Compound; Symmetry; System; Theory; Remark; Result
monoclinic K3Na4Mo2NO12; C2/c, monoclinic; -; ML-DFT-r2SCAN; -; shear modulus 18 GPa
orthorhombic Na2MgYF7; Pnma, orthorhombic; -; ML-DFT-r2SCAN; -; electron effective mass m* 0.6 m_e
cubic Rb3GaF6; Fm-3m, cubic; -; ML-DFT-r2SCAN; -; ε_elec from r2SCAN 2.0
HfO2–crystalline Ta3ScN4 interface; -; -; ML-DFT-r2SCAN; "a learned potential made the glass; this method failed a lab check"; effective metal work function 4.1 eV
PdPtBe4; P4/mmm; -; ML-DFT-r2SCAN; -; incompressibility 179 GPa
monoclinic HfPN3; C2/c, monoclinic; -; ML-DFT-HSE06; -; electronic dielectric constant 5.8
monoclinic Na3Ni2TaS6; C2/m, monoclinic; -; ML-r²SCAN+U+rVV10; -; shear modulus 33 GPa
trigonal Na4AlNH4; P3m1, trigonal; neutral V_N, at the N-rich extreme; ML-r²SCAN+rVV10; -; E_f 2.8 eV
tetragonal Sr2PO4(101) surface; I4/mmm, tetragonal; -; ML-BEEF-vdW, on RPBE's structures; -; BEEF-vdW chlorine adsorption energy E_ads -2.1 eV
monoclinic LaAl2B6C2N; Pm, monoclinic; -; ML-DFT-r2SCAN; -; predicted energy band gap 0.0 eV
NdTe(100) (Fm-3m)/Sb2Te3(0001) (R-3m) stack; -; -; ML-r²SCAN+rVV10; this method failed a lab check; work of separation (WoS) 0.7 J/m^2
rhombohedral ZnInAsSe; R3m, rhombohedral; O_As; an ML model of the study of a defect (r²SCAN+rVV10, against HSE06's band edges); further charges may be stable; defect formation energy at mid-gap under the most favorable growth conditions 1.4 eV
a-SiO2/a-HfO2 heterostructure with a ternary oxide interlayer of 75 cation% Ge and 25 cation% Be; -; -; ML-DFT-r2SCAN; "a learned potential made the glass; this method failed a lab check; the HfO2 is largely crystalline"; Vth change 0.01 V
triclinic KNaSb2N4; P1, triclinic; -; ML-HSEsol; -; heat of formation 0.1 eV per atom
monoclinic Mn2Hf3S8; C2/m, monoclinic; -; ML-r²SCAN and r²SCAN+rVV10; -; electronic dielectric constant 7.5
1L-SnSe/TaSe2 interface; -; -; ML-r²SCAN+rVV10 with HSE06 band edges; this method failed a lab check; Schottky barrier Φn 1.6 eV
Mg0.375Cd0.1875Zn0.4375O/In0.25Al0.5625Ga0.1875N, strained to ZnO (0001); -; -; ML-HSE06 + spin-orbit coupling; this method failed a lab check; valence-band edge of Mg0.375Cd0.1875Zn0.4375O above that of In0.25Al0.5625Ga0.1875N -0.1 eV
tetragonal dichromium nitride (Cr2N); I41/amd, tetragonal; -; ML-DFT-r2SCAN; -; heat of formation -0.4 eV per atom
hexagonal W5Ga8(10-12) surface; P63/mmc, hexagonal; -; ML-DFT-r2SCAN; -; E_surf 1.5 J/m^2
LaRu2(100) (Fd-3m)/As2Te3(001) (C2/m) stack; -; -; ML-r²SCAN+rVV10; this method failed a lab check; work of separation (WoS) 3.0 J/m^2
GeO; Fm-3m; -; ML-DFT-r2SCAN; -; predicted energy band gap 0.3 eV
monoclinic NaCu2(TeO4)2(OH)2; C2/m, monoclinic; -; ML-DFT-r2SCAN; -; predicted energy band gap 0.4 eV
triclinic C8H9NO; P-1, triclinic; -; ML-DFT-HSE06; -; predicted energy band gap 4.1 eV
Sr2Be4P3; Amm2; (100) surface; ML-DFT-r2SCAN; -; E_surf 0.9 J/m^2